Approximate values: calculated results with some random noise added.

The (2+/+) charge transition level below the CBM that approximate HSE06 assigns to La on Hf's site next to Ta on Hf's site in HfZrO4 (Pc, an ordered alloy) (remark: the host may rearrange around La_Hf–Ta_Hf(+2)) is about 4.72 eV.
Approximate HSE06 puts the (0/-) charge transition level below the CBM for Au on Si's site next to interstitial F in diamond cubic Si (Fd-3m) at about 0.21 eV.
Turning to an O–B defect pair (O(N)–B(N)) in h-BN, the approximate HSE06 (+/0) charge transition level below the CBM amounts to 3.17 eV.
The approximate HSE06 prediction for the (2+/+) charge transition level below the CBM of Mg on Hf's site next to interstitial H in HfZrO4 (Pc, an ordered alloy) (remark: the host may rearrange around Mg_Hf–H_i(+2); a lower state of Mg_Hf–H_i(+2) may be missing; the host may rearrange around Mg_Hf–H_i(+1)) is about 5.46 eV.
This section concerns a Li–In defect pair (Li(Ga)–In(Ga)) in wurtzite GaN, whose (0/-) charge transition level below the CBM in approximate HSE06 is 2.65 eV.
In this work, the (+/-) charge transition level below the CBM for a S–F defect pair (S(O)–F(O)) in monoclinic HfO2 (P21/c) (remark: a level of F_O–S_O may be missing) at the approximate HSE06 level is about 0.6 eV.
Estimated (5+/4+) charge transition level below the CBM for a Nb–C defect pair (Nb(Hf)–C(O)) in monoclinic HfO2 (remark: C_O–Nb_Hf(+5) may not be converged) (approximate HSE06): about 3.6 eV.
Approximate HSE06 puts the (+/0) charge transition level below the CBM for a H–vacancy defect pair (H(i)–V(Be)) in wurtzite BeO (P63mc) at about 8.54 eV.
If approximate HSE06 is used for Ti on Ga's site next to interstitial H in beta-Ga2O3 (C2/m), the resulting (2+/+) charge transition level below the CBM is about 1.13 eV.
With the approximate HSE06 functional, the (+/0) charge transition level below the CBM for a S–B defect pair (S(C)–B(C)) in diamond (C) works out to 1.85 eV.
For reference, the approximate HSE06 (0/2-) charge transition level below the CBM for an oxygen divacancy (V(O)–V(O)) in HfO2 (Pca21) is 0.99 eV.
What does approximate HSE06 give for the (2+/+) charge transition level below the CBM of an O-vacancy complex (V(C)–O(C)) in C (Fd-3m)? 5.63 eV.
If approximate HSE06 is used for C on N's site next to P on N's site in wurtzite GaN (P63mc), the resulting (0/-) charge transition level below the CBM is 1.9 eV.
The entry for a Ga–C defect pair (Ga(Al)–C(N)) in wurtzite AlN (P63mc) (remark: C_N–Ga_Al(+5) may not be converged) records the approximate HSE06 (5+/+) charge transition level below the CBM as about 4.73 eV.
Result for a P–N defect pair (P(Si)–N(C)) in 3C-SiC (F-43m), approximate HSE06 level, (2+/0) charge transition level below the CBM: 0.51 eV.
The approximate HSE06 data give the (0/-) charge transition level below the CBM for a Zr–Ca defect pair (Zr(Al)–Ca(Al)) in wurtzite AlN (P63mc) as 0.22 eV.
